Surrogate-model predictions for known or invented materials.

Q: What does ML-GGA-PBEsol give for Ge4Bi20SbAs7 (Pma2)?
A: The formation energy from the elements is 0.0 eV/atom.

Task: estimate the ML-r²SCAN+U result for monoclinic CaMoO$_{4}$ (P2/c) (remark: without LO-TO splitting).
Answer: top zone-centre optical mode 905 1/cm

Q: What does ML-r²SCAN+rVV10 with HSE06 band edges give for the In (101)/SrF$_{2}$ (111) interface?
A: The electron Schottky barrier is 3.1 eV.

Q: What does ML-r²SCAN+U give for Ni2SiO4 (Pmma)?
A: The electron effective mass m* is 8 mₑ.